Estimates from a network trained on simulations:

compound	space group	system	method	remark	result
TiSi2(001) (Fddd) on a V3B4(110) substrate	-	-	ML-r²SCAN+rVV10	this method failed a lab check	work of separation per unit area 4.04 J m-2
Fe/F-terminated diamond(111) Schottky contact	-	-	ML-r²SCAN with HSE06 band edges	this method failed a lab check	E_c − E_F at the interface 0.94 eV
triclinic Rb3Lu3Sn6Se6S8	P1	-	ML-hybrid DFT (HSE06)	-	predicted energy gap 1.56 eV
orthorhombic CaSrSb4	Cmmm	(001) surface plane	ML-r²SCAN+rVV10	-	electron work function 3.51 eV
hexagonal Sc2SeTe	P-6m2	-	ML-DFT (r2SCAN)	-	ΔH_f -1.59 eV atom⁻¹
tetragonal Ta49Ni11Ge12	P422	-	ML-DFT (r2SCAN)	-	ΔH_f -0.33 eV atom⁻¹
β-Al0.75Ga1.25O3/β-AlIn0.5Ga0.5O3 on β-Ga2O3(010)	-	-	an ML model of a dielectric-dependent hybrid + spin-orbit coupling	this method failed a lab check	VBO (β-Al0.75Ga1.25O3 − β-AlIn0.5Ga0.5O3) 0.07 eV
cubic LiVRuSn	F-43m	-	ML-hybrid DFT (HSE06)	-	predicted energy gap 0.87 eV
orthorhombic Sr4La2Fe2Ga2O13	Cmmm	-	ML-r²SCAN+U	-	effective mass of electrons 12.0 m_e
R3m InSe(0001) on Fm-3m CdF2(111), fit 3	-	-	ML-r²SCAN+rVV10	this method failed a lab check	work of separation per unit area 0.32 J m-2
trigonal Sr3P2 (strontium phosphide)	P-3m1	-	ML-r²SCAN+rVV10	-	effective mass of electrons 0.52 m_e
monoclinic CaLaN4	C2	-	ML-DFT (r2SCAN)	-	ΔH_f -0.85 eV atom⁻¹
Ba5La2Sm3Cu5S15	P21	-	ML-r²SCAN+rVV10	-	effective mass of electrons 0.77 m_e
Al0.875In0.125P/GaP heterojunction on a (110) GaAs substrate	-	-	ML-HSE06 + spin-orbit coupling	this method failed a lab check	VBO (In0.125Al0.875P − GaP) -0.53 eV
YIr5	Cmmm	(131) surface	ML-DFT (r2SCAN)	-	electron work function 4.49 eV
hexagonal TaFe3Ru4	P-6m2	-	ML-DFT (r2SCAN)	-	bulk elastic modulus 231 GPa